Estimates, from a fitted model

Columns: ML-estimated volume per atom [Å³]; ML-estimated Debye temperature [K]; ML-estimated heat of formation [eV/atom]
GaP2Br9: 33.7 120 -0.63
H4CBr3N: 16.63 170 -0.30
F13 K2 Sm1 Sn3: 16.07 240 -3.00
Lu1 Pt1 Si1: 17.53 270 -1.20
Cl3 O7 Si2 Tb3: 15.50 380 -3.37
H1 Lu1 Nd2 O4: 13.71 360 -3.28
Fe1 P1 Pr1: 18.69 340 -1.05
B5 O8 Sn3: 13.04 390 -2.06
Ga1 I2 Pb5: 34.0 100 -0.30
Cu2P5C6H4Br: 15.18 240 0.21
B1 Br1 Cu1 H4 O4 (P4/n, tetragonal): 10.38 350 -1.31
Ce2.76Gd0.24InO0.87: 25.7 210 -1.40
RhSeO3F: 12.72 310 -1.11
Ca1 Cr1 Ni1 O9 P2: 11.41 540 -2.53
Ca4 Co1 Ge5 H9 N10: 11.73 450 -0.46
La1 Mo1 Na1 S6 Zn1: 22.6 260 -1.27
Cd2 Cl8 Ni1 Rb2: 27.0 180 -1.56
B3 Ca4 K1 N6: 14.31 490 -1.23
Hf1 Ru1 Sc1: 19.30 270 -0.56
Ba1 F16 K4 O10 Sb6: 15.40 280 -2.41
Ag1 Co1 F11 Te2: 14.81 210 -1.98
H2 Mo3 O17 Se2 Yb2: 13.13 330 -2.03
CeSCl: 24.4 280 -2.59
As1 Ca1 Na1: 25.0 330 -1.02
Br2 Hg2 O2 Sr1: 22.5 160 -1.39
N4 Te3 (Pnma, orthorhombic): 20.5 180 0.60
Au1 Cs1 O10 Se2 Zr1: 16.69 240 -1.46
H10 I2 N2 O2 Pd1 Si8: 16.76 230 -0.45
Au2 Cu1 F8 (P21/c, monoclinic): 13.90 190 -1.26
HgH10Se2C4: 12.06 180 -0.03
Ba1 Eu1 K1 O9 Si3: 14.74 390 -3.24
H4 Ni4 O22 Re4 Si1: 11.65 350 -1.59